| Crystal | Space group | Case | Theory | Remark | Result |
|---|---|---|---|---|---|
| rhombohedral Y2ScInS6 | R3, #146 | - | ML-r2SCAN | - | highest longitudinal-optic (LO) polar mode frequency 366 cm^-1 |
| Ba3Cd2P10Pb5O40 | Pc | at 300 K | ML-r2SCAN | - | lattice thermal conductivity (k_L) 0.89 W m-1 K-1 |
| monoclinic Be3TeS2 | Cc, #9 | beryllium vacancy, optimal growth conditions for forming the defect | ML-r2SCAN with HSE06 band edges | further charges may be stable | defect formation energy of the +2 charge state for E_F at the valence band edge 2.28 eV |
| PtGe/AlGaN2(000-1) | - | - | ML-r2SCAN with HSE06 band edges | this method failed a lab check | barrier height Φ_Bp 2.03 eV |
| trigonal ordered ZrTe1.5Se0.5 | P-3m1, #164 | - | ML-r2SCAN+rVV10 | - | total solar absorptance of an opaque surface 57.7 % |
| trigonal Li14V2O3N6 | P-3, #147 | - | ML-r2SCAN | - | Frohlich constant for electrons 3.49 |
| tetragonal sulfuryl difluoride | P4/mmm, #123 | - | ML-r2SCAN | - | r²SCAN energy gap without spin-orbit interaction 6.86 eV |
| monoclinic Zr2MgIn3 | Cm, #8 | - | ML-r2SCAN | - | C33 156 GPa |
| monoclinic NaZn2AcSe4 | P2/m, #10 | - | ML-r2SCAN+rVV10 | - | electron density-of-states effective mass 0.33 m₀ |
| tetragonal BaNd2PdO5 | P4/mbm, #127 | - | ML-r2SCAN | - | frequency of the highest phonon mode 703 cm^-1 |
| rhombohedral AgNiVO4 | R-3, #148 | sulfur-on-oxygen substitution | ML-r2SCAN+rVV10 with HSE06 band edges | further charges may be stable | E_CBM - E(1+/0) 2.77 eV |
| monoclinic C5H5Br2CuNO | P2_1/c, #14 | - | ML-r2SCAN+rVV10 | - | Θ_CW -6 K |
| rhombohedral CsZn2(BO3)Cl2 | R32, #155 | - | ML-r2SCAN | - | maximum e_31,f of a clamped film 0.134 C/m2 |
| CF6N5NaO3 | C2/c | - | ML-r2SCAN+rVV10 shifted to the HSE06 gap | - | ideal solar cell efficiency η (thickness L = 0.5 μm, direct absorption) 0.0 % |
| tetragonal Y2NFe4Sn2 | I4/mmm, #139 | - | ML-r2SCAN | - | largest site-resolved magnetic moment 2.75 μB |
| tetragonal Sr2Au3Ga4Sn | P-4m2, #115 | - | ML-r2SCAN | - | ω_p,max 5.51 eV |
| tetragonal Sc3GeN | P4/mbm, #127 | - | ML-r2SCAN | - | θ_D 538 K |
| interface between Ba(110) and wurtzite-structured ZnO(11−20) | - | - | ML-r2SCAN+rVV10 | - | interface spacing 1.82 Å |
| amorphous OH (atomic ratio O:H = 53:47, 2.044 g/cc) | - | - | ML-r2SCAN+rVV10 | a learned potential made the glass | avg. bond length 1.670 Å |
| CaAl2O4 | Ama2 | - | ML-r2SCAN shifted to the HSE06 gap | - | refractive index for 589 nm light polarised parallel to the c-axis 1.66 |
| tetragonal ScMgPd4Ga2 | P4/mmm, #123 | - | ML-r2SCAN | probably metallic, and in good metals electrons carry most of the heat | κ_min 0.784 W m-1 K-1 |
| orthorhombic GaIrSi2 | Immm, #71 | - | ML-r2SCAN | - | net magnetic moment μ 0.000 μ_B/atom |
| amorphous Si–Al–Zr–O (20.7 at.% Si, 10.2 at.% Al, 4.2 at.% Zr and 65 at.% O) | - | - | ML-r2SCAN+rVV10 | a learned potential made the glass | avg. bond length 1.737 Å |
| ScRhS | P213 | - | ML-r2SCAN | - | hole Fröhlich coupling constant 0.33 |
| TlMnP2O7 | C2/c | - | ML-r2SCAN+U | - | density of states effective mass of holes 5.3 m₀ |
| Sr2Ca2PRh5N3 | P21/m | - | ML-r2SCAN | - | predicted E_g^SOC 0.00 eV |
| cubic Co2AuSe4 | Fd-3m, #227 | - | ML-r2SCAN | - | reflectivity for light of wavelength 450 nm 44.0 % |
| orthorhombic Ca2MgSbAs | Cmc2_1, #36 | - | ML-r2SCAN+rVV10 shifted to the HSE06 gap | - | refractive index for 589 nm light polarised parallel to the c-axis 3.48 |
| monoclinic K2BaCaF6 | P2_1/c, #14 | - | ML-HSE06 | - | predicted E_g^dir 8.58 eV |
| film of Pm-3m KTaO3(100) on I4/mmm TiAl3(001) | - | - | ML-r2SCAN+rVV10 | - | shortest nearest-neighbor distance across the interface 1.91 Å |
| tetragonal Zn2SnS4 | I-42m, #121 | - | ML-HSE06 | - | RI 2.31 |
| monoclinic SiVO2 | P2_1/m, #11 | - | ML-r2SCAN+U+rVV10 | - | N(E_F) 0.104 per eV per atom |